Every entry in this file is a machine-learned estimate of what the listed functional would return, not a calculated or measured result. Some random noise has been added.

The work of separation (relaxed, with the impurity staying on whichever surface gives the lower energy) for Ag(111) on SrO-terminated cubic perovskite-structured SrTiO3(001) with titanium at an areal density of 5.5 nm^-2 trapped beneath the film (remark: this method failed a lab check: a work of adhesion's change between two substrates), according to ML-estimated r2SCAN+rVV10, is about 2.1 J/m^2.
This section concerns a P–Al defect pair (P<sub>As</sub>–Al<sub>i</sub>) in zinc-blende AlAs (F-43m), whose E<sub>b</sub> for neutral pair from neutral constituents (energy cost of separating the pair) in ML-estimated HSE is about 0.2 eV.
For the segregation energy (dopant energy at the best interface site minus that inside the semiconductor) for the O_i defect placed at the Mo3Si (A15)-on-Si(110) interface (remark: an idealized interface), the ML-estimated r²SCAN value is -0.58 eV.
The segregation energy (minimum dopant energy over interface sites minus its energy within the semiconductor) for the ruthenium interstitial at the boundary between Ge(001) and a film of Ti5Ge3 (remark: an idealized interface), according to ML-estimated r²SCAN, is -3.3 eV.
